## Aea2 Si₂GeN₄(100) with a Fm3̄m RbF(100) overlayer
ML-r²SCAN+rVV10 with HSE06 band edges results
conduction band discontinuity ΔEc (positive if higher in the film): -0.07 eV

## I4̄2d CuInS₂(101) with a P2₁ HfZrO₄(102̄) [ferroelectric hafnia (210)] overlayer, lattice match 2
ML-r²SCAN+rVV10 with HSE06 band edges results
conduction band discontinuity ΔEc (positive if higher in the film): 1.92 eV

## F4̄3m SiGe(110) with a R3̄m Bi₂Te₂Se(0001) overlayer
ML-r²SCAN+rVV10 with HSE06 band edges results
conduction band discontinuity ΔEc (positive if higher in the film): -1.29 eV

## P4₂/mnm MgSb₂O₆(001) with a Fm3̄m KF(100) overlayer
ML-r²SCAN+rVV10 with HSE06 band edges results
conduction band discontinuity ΔEc (positive if higher in the film): 2.48 eV

## Pbcn Rh₂S₃(100) with an Immm Li₂PdO₂(001) overlayer
ML-r²SCAN+rVV10 with HSE06 band edges results
conduction band discontinuity ΔEc (positive if higher in the film): 1.12 eV

## Pnma MgB₄(100) with a F4̄3m CdS(110) overlayer
ML-r²SCAN+rVV10 with HSE06 band edges results
conduction band discontinuity ΔEc (positive if higher in the film): -0.94 eV

## I4̄2m Cu₂CdSiTe₄(001) with a Pnnm CaCl₂(010) overlayer
ML-r²SCAN+rVV10 with HSE06 band edges results
conduction band discontinuity ΔEc (positive if higher in the film): 2.29 eV

## P6₃mc PbI₂(0001) [4H polytype] with a R3m BaTiO₃(112̄0) overlayer, lattice match 2
ML-r²SCAN+rVV10 with HSE06 band edges results
conduction band discontinuity ΔEc (positive if higher in the film): 1.06 eV

## C2/c MgGeO3(110) on Pm-3m SrTiO3(100)
ML-r²SCAN+rVV10 with HSE06 band edges results
conduction band discontinuity ΔEc (positive if higher in the film): 0.54 eV

## R-3m RbSmO2(10-14) on F-43m GaP(110)
ML-r²SCAN+rVV10 with HSE06 band edges results
remark: 4f levels left out
conduction band discontinuity ΔEc (positive if higher in the film): 1.31 eV

## Fd-3m CoCr2O4(110) on Pnma GdScO3(100)
ML-r²SCAN+rVV10 with HSE06 band edges results
remark: 4f levels left out
conduction band discontinuity ΔEc (positive if higher in the film): -0.98 eV

## F4̄3m GaAs(110) with a Pnma LaAsTe(001) overlayer
ML-r²SCAN+rVV10 with HSE06 band edges results
conduction band discontinuity ΔEc (positive if higher in the film): -0.64 eV

## Pnma GeSe(100) on R-3m MgB9N(0001)
ML-r²SCAN+rVV10 with HSE06 band edges results
conduction band discontinuity ΔEc (positive if higher in the film): -0.57 eV

## I4₁/a SrZnF₄(001) with a P4̄m2 HgCdTe₂(112) [zincblende (110)] overlayer
ML-r²SCAN+rVV10 with HSE06 band edges results
conduction band discontinuity ΔEc (positive if higher in the film): -2.36 eV

## Fm-3m Li2S(110) on P21/m Y2S3(10-1)
ML-r²SCAN+rVV10 with HSE06 band edges results
conduction band discontinuity ΔEc (positive if higher in the film): 1.52 eV

## P42/ncm AuCl(001) on Amm2 BaTiO3(100)
ML-r²SCAN+rVV10 with HSE06 band edges results
conduction band discontinuity ΔEc (positive if higher in the film): 0.02 eV

## Pnma Mg₂SiO₄(101) with an I4/mmm Sr₂ZnN₂(001) overlayer
ML-r²SCAN+rVV10 with HSE06 band edges results
conduction band discontinuity ΔEc (positive if higher in the film): -1.86 eV

## I4₁22 CdAs₂(100) with a P3̄m1 Li₂CeN₂(0001) overlayer
ML-r²SCAN+rVV10 with HSE06 band edges results
conduction band discontinuity ΔEc (positive if higher in the film): 1.29 eV

## I4/mmm Nd2O2Te(103) on P4/nmm BiOCl(001)
ML-r²SCAN+rVV10 with HSE06 band edges results
remark: 4f levels left out
conduction band discontinuity ΔEc (positive if higher in the film): 2.24 eV

## Pbam PbZrO₃(001) with a Cm InGa₃N₄(010) [wurtzite (11-20)] overlayer
ML-r²SCAN+rVV10 with HSE06 band edges results
conduction band discontinuity ΔEc (positive if higher in the film): -0.62 eV

## P3̄m1 HfSe₂(0001) with a P3₁21 Se(101̄0) overlayer
ML-r²SCAN+rVV10 with HSE06 band edges results
conduction band discontinuity ΔEc (positive if higher in the film): 0.94 eV

## P63/mmc AgAlO2(10-10) on Pn-3m SiC2N4(110)
ML-r²SCAN+rVV10 with HSE06 band edges results
conduction band discontinuity ΔEc (positive if higher in the film): -2.06 eV

## I4₁/amd LuVO₄(110) with an I4̄ ZnIn₂Se₄(100) overlayer
ML-r²SCAN+rVV10 with HSE06 band edges results
conduction band discontinuity ΔEc (positive if higher in the film): -0.18 eV

## R-3c GaF3(01-12) on R-3m RbPrSe2(10-11), fit 2
ML-r²SCAN+rVV10 with HSE06 band edges results
remark: 4f levels left out
conduction band discontinuity ΔEc (positive if higher in the film): -0.58 eV